Approximate values from a learned model for materials that may not exist (not simulated directly)

Formula	Space group	Case	Theory	Remark	Result
FeAl₆(100) on a ZnGa₂O₄(100) substrate	-	-	ML-r2SCAN+rVV10	this method failed a lab check	interfacial work of separation 3.06 J m⁻²
monolayer MoS₂ in contact with TiS₂	-	-	ML-r2SCAN+rVV10 with HSE06 band edges	this method failed a lab check	E_c − E_F at the interface 1.61 eV
Ti8VB18	R-3m	-	ML-r²SCAN	-	formation energy per atom -1.05 eV per atom
Ta9Ni6Ir8Ru10Rh3	Pm	-	ML-r²SCAN	-	B_0 300 GPa
Li₂MgO₂	P6₃/mmc, No. 194	Mg monovacancy (VMg), in the growth regime where the defect forms most readily	ML-r2SCAN with HSE06 band edges	further charges may be stable	defect formation energy with E_F halfway between the VBM and CBM 0.85 eV
CuCd₂O₃	Cmc2₁, No. 36	-	ML-r²SCAN	-	ε_∞ (r2SCAN) 6.73
NiSi₂(111)/rhombohedral LaAlO₃(011̄2)	-	-	ML-r2SCAN+rVV10 with HSE06 band edges	this method failed a lab check	E_c − E_F at the interface 2.09 eV
a-Ge₁₈Si₃₆Se₁₅S₃₁	-	-	ML-r2SCAN+rVV10	a learned potential made the glass	density (d) 2.94 g/cm³
Ca₆Sc₄Sn₃Se₁₂O₃₀	C2/m, No. 12	temperature: 300	ML-r²SCAN	-	average lattice thermal conductivity κ_L at 300 K without isotope scattering (Boltzmann transport equation, r2SCAN) 1.72 W/m·K
K2NbF7	P21/c	-	ML-r²SCAN	-	B_0 27.3 GPa
RaLaFeWO₆	P1, No. 1	-	ML-r2SCAN+U+rVV10	-	shear modulus 54 GPa
a-Sn₇₆B₁₉H₅ (2.435 g/cm3)	-	-	ML-r2SCAN+rVV10	a learned potential made the glass	formation energy 0.29 eV per atom
CaFe2O4-type strontium yttrium oxide	-	Mn atom occupying an Y lattice site, in the growth environment that most promotes this defect	ML-r2SCAN with HSE06 band edges	further charges may be stable	defect formation energy with E_F halfway between the VBM and CBM 1.08 eV
CdP₂(100) on a BaCu₂S₂(100) substrate	-	-	ML-r2SCAN+rVV10	this method failed a lab check	interfacial work of separation 1.13 J m⁻²
a-(ZnO)₀.₄₉₂(WO₃)₀.₂₄₁(GeO₂)₀.₂₂(In₂O₃)₀.₀₄₇	-	-	ML-r2SCAN+rVV10	a learned potential made the glass	density (d) 5.76 g/cm³
a-Ge₇₆S₂₄	-	-	ML-r²SCAN	a learned potential made the glass	static relative permittivity 23.3